Task: estimate the ML-r2SCAN+rVV10 with HSE06 band edges result for In(101) on YAlO$_3$(001).
Answer: electron barrier height 3.24 eV

Task: estimate the ML-r2SCAN+rVV10 with HSE06 band edges result for Pd(111) on Mg-ended KMgF3(001) (cubic perovskite structure).
Answer: electron barrier height 5.28 eV

Q: What does ML-r2SCAN+rVV10 with HSE06 band edges give for Rh(111) on NaTaO$_3$(010)?
A: The electron barrier height is 0.71 eV.

Task: estimate the ML-r2SCAN+rVV10 with HSE06 band edges result for Be(0001) on anatase-type TiO$_2$(101).
Answer: electron barrier height 0.22 eV

Q: What does ML-r2SCAN+rVV10 with HSE06 band edges give for Y(0001) on Si3N4(10−10) (β-silicon nitride structure)?
A: The electron barrier height is 3.01 eV.

Q: What does ML-r2SCAN+rVV10 with HSE06 band edges give for TiN(001) on Sn-ended SrSnO3(010) (orthorhombic perovskite structure)?
A: The electron barrier height is -0.04 eV.

Task: estimate the ML-r2SCAN+rVV10 with HSE06 band edges result for Pd(111) on Al2O3(100) (β-gallia structure).
Answer: electron barrier height 3.27 eV

Q: What does ML-r2SCAN+rVV10 with HSE06 band edges give for Ca(111) on Al2O3(01−12) (corundum structure)?
A: The electron barrier height is 2.89 eV.

Task: estimate the ML-r2SCAN+rVV10 with HSE06 band edges result for Ni(001) on CaWO$_4$(001).
Answer: electron barrier height 1.37 eV

Q: What does ML-r2SCAN+rVV10 with HSE06 band edges give for CuPd(110) on MgTiO3(10−14) (ilmenite structure)?
A: The electron barrier height is 1.49 eV.

Task: estimate the ML-r2SCAN+rVV10 with HSE06 band edges result for Co(0001) on MgTiO$_3$(0001).
Answer: electron barrier height 2.14 eV

Task: estimate the ML-r2SCAN+rVV10 with HSE06 band edges result for Pb(111) on ScPO$_4$(100).
Answer: electron barrier height 1.73 eV

Q: What does ML-r2SCAN+rVV10 with HSE06 band edges give for Ni(001) on LaScO3(001) (orthorhombic perovskite structure)?
A: The electron barrier height is 2.32 eV.

Q: What does ML-r2SCAN+rVV10 with HSE06 band edges give for Co(0001) on HfGeO$_4$(001)?
A: The electron barrier height is 2.08 eV.

Task: estimate the ML-r2SCAN+rVV10 with HSE06 band edges result for Ca(111) on InTaO4(010) (wolframite structure).
Answer: electron barrier height 1.10 eV

Q: What does ML-r2SCAN+rVV10 with HSE06 band edges give for Tl(0001) on ScPO4(100) (zircon structure)?
A: The electron barrier height is 1.56 eV.

Task: estimate the ML-r2SCAN+rVV10 with HSE06 band edges result for Ta(110) on AlN(10$\bar{1}$0).
Answer: electron barrier height 2.64 eV

Q: What does ML-r2SCAN+rVV10 with HSE06 band edges give for Al(001) on polar orthorhombic hafnia-type ZrO$_2$(110)?
A: The electron barrier height is 1.30 eV.

Q: What does ML-r2SCAN+rVV10 with HSE06 band edges give for K(110) on Al2O3(0001) (corundum structure)?
A: The electron barrier height is 2.90 eV.

Q: What does ML-r2SCAN+rVV10 with HSE06 band edges give for Hf(0001) on LaOBr(001)?
A: The electron barrier height is 1.06 eV.

Q: What does ML-r2SCAN+rVV10 with HSE06 band edges give for Ag(001) on PbWO$_4$(001)?
A: The electron barrier height is 1.09 eV.

Task: estimate the ML-r2SCAN+rVV10 with HSE06 band edges result for Rh(111) on Sr-terminated SrHfO$_3$(101).
Answer: electron barrier height 2.91 eV

Q: What does ML-r2SCAN+rVV10 with HSE06 band edges give for Cu$_3$Au(111) on β-silicon nitride-type Si$_3$N$_4$(0001)?
A: The electron barrier height is 3.91 eV.

Task: estimate the ML-r2SCAN+rVV10 with HSE06 band edges result for Ba(110) on ZnTiO$_3$(0001).
Answer: electron barrier height 0.63 eV